Estimates for ideal, clean interfaces

When P63/mmc C(0001) on Pm-3m BaMoO3(111) is calculated with ML-estimated r2SCAN+rVV10, the work of separation is 1.4 J m⁻².
When Ru (10-11) on top of NbAu2 (10-10) is calculated with ML-estimated r2SCAN+rVV10, the work of separation is 5.5 J m⁻².
When YB6 (111) on top of NaBiO3 (0001) is calculated with ML-estimated r2SCAN+rVV10 (remark: this method failed a lab check: work of separation), the work of separation is 3 J m⁻².
We ran ML-estimated r2SCAN+rVV10 on InF3 (10-14) on top of ZnTe (110) and found that its work of separation is 0.8 J m⁻².